Machine-learning estimates, not calculations

ML-HSE06 predicts that a Ta_Ga substitution paired with a Li atom at an interstitial site in zinc-blende GaAs (remark: shallow levels aren't counted) has a depth of the +2/+1 level below the CBM of 0.81 eV.